GaBiTe$_{2}$Au$_{2}$(010) surface (#29) by ML-RPBE → E$_{ad}$ of H using RPBE 0.7 eV
LiNiO4Sb (#26), (011) face by ML-RPBE → E$_{ad}$ of H using RPBE -0.7 eV
Zr$_{5}$In$_{2}$C$_{3}$(01$\bar{1}$5) surface (#166) by ML-r²SCAN → H adsorption energy (r2SCAN) -1.2 eV
Ag2ZrWO6 (R-3), (11-23) surface by an ML model of the study of adsorption in HSE06+D4 (starting from r2SCAN's structures) → HSE06-D4 adsorption energy of NH$_{3}$ -1.2 eV
InHf$_{3}$Ge$_{2}$(20$\bar{2}$1) surface (#194) by ML-r²SCAN → H adsorption energy (r2SCAN) -1.0 eV
LaCu (Cm), (001) surface by ML-BEEF-vdW, on RPBE's structures → BEEF-vdW oxygen adsorption energy E$_{ads}$ -2.8 eV
RbYIrO$_{4}$(001) surface (#38) by an ML model of the study of adsorption in HSE06 (starting from r2SCAN's structures) → energy of hydrogen adsorption with the Heyd–Scuseria–Ernzerhof (HSE06) functional -0.2 eV
SiSbSe(100) surface (#12) by ML-RPBE → energy of adsorption of CO (GGA-RPBE) 0.1 eV
TiVAg (I4/mmm), (112) surface by ML-RPBE → energy of adsorption of OH (GGA-RPBE) -1.8 eV
Hf$_{3}$MoC$_{4}$(201) surface (#65) by ML-RPBE → energy of adsorption of CO (GGA-RPBE) -0.9 eV
Cr$_{3}$Ni$_{2}$N$_{2}$(30$\bar{3}$1) surface (#194) by ML-r²SCAN → F adsorption energy (r2SCAN) -1.5 eV
Ba2Cu2PaS5 (C2/m), (100) surface by an ML model of the study of adsorption in HSE06+D4 (starting from r2SCAN+rVV10's structures) → HSE06-D4 adsorption energy of CO -0.8 eV
V$_{36}$Au$_{12}$C$_{25}$(10$\bar{1}$1) surface (#157) by ML-RPBE → E$_{ad}$ of H using RPBE -0.6 eV
Y$_{4}$Se$_{3}$Au(010) surface (#65) by ML-r²SCAN → DFT-r2SCAN CO adsorption energy -1.3 eV
ScAuSe(201) surface (#198) by ML-r²SCAN → DFT-r2SCAN CO adsorption energy -1.0 eV
LiGdPd$_{2}$Sb$_{2}$(011) surface (#1) by ML-RPBE → E$_{ad}$ of H using RPBE 0.1 eV
Sr$_{2}$SnTe$_{3}$(20$\bar{1}$) surface (#15) by ML-RPBE → E$_{ad}$ of H using RPBE 1.3 eV
Fe$_{4}$CoAl$_{2}$(10$\bar{1}$4) surface (#166) by ML-RPBE → E$_{ad}$ of N using RPBE -0.8 eV
Pr$_{5}$Co$_{19}$B$_{6}$(10$\bar{1}$0) surface (#191) by ML-r²SCAN → N adsorption energy (r2SCAN) -1.9 eV
Hf$_{6}$Hg$_{9}$C$_{2}$N(001) surface (#119) by ML-RPBE → energy of adsorption of CO (GGA-RPBE) -0.1 eV
Zr$_{2}$PtCu(10$\bar{1}$) surface (#11) by an ML model of the study of adsorption in HSE06 (starting from r2SCAN's structures) → energy of adsorption of OH from the Heyd–Scuseria–Ernzerhof (HSE06) functional -1.9 eV
Zr3In2C2 (P-3m1), (01-14) surface by ML-RPBE → energy of adsorption of OH (GGA-RPBE) -1.6 eV
ZnIr$_{5}$Al$_{6}$(001) surface (#71) by ML-RPBE → E$_{ad}$ of O using RPBE -0.5 eV
LuZrTiRu$_{3}$(0001) surface (#156) by ML-RPBE → E$_{ad}$ of H using RPBE -0.7 eV
UNiP$_{2}$(131) surface (#63) by ML-r²SCAN → H adsorption energy (r2SCAN) -0.4 eV
Al3Co18Cu2As (P4/mmm), (112) surface by ML-RPBE → energy of adsorption of CH$_{3}$ (GGA-RPBE) 0.6 eV
KBe$_{4}$SbO$_{7}$(11$\bar{2}$4) surface (#186) by ML-RPBE → energy of adsorption of OH (GGA-RPBE) 0.2 eV
ScHf2Mn9 (P1), (100) surface by an ML model of the study of adsorption in HSE06+D4 (starting from r2SCAN's structures) → ΔE$_{ads}$ of H (HSE06-D4) -1.1 eV
RbLaSiSe$_{4}$(001) surface (#4) by an ML model of the study of adsorption in HSE06 (starting from r2SCAN's structures) → energy of adsorption of CO from the Heyd–Scuseria–Ernzerhof (HSE06) functional -0.2 eV
SmPtAs (P63/mmc), (10-14) surface by ML-RPBE → E$_{ad}$ of H using RPBE -0.7 eV
Mn$_{4}$Co$_{8}$Ga$_{3}$Si(0001) surface (#166) by ML-RPBE → E$_{ad}$ of H using RPBE -0.5 eV
Si$_{13}$As$_{9}$(010) surface (#12) by an ML model of the study of adsorption in HSE06+D4 (starting from r2SCAN+rVV10's structures) → ΔE$_{ads}$ of S (HSE06-D4) -0.6 eV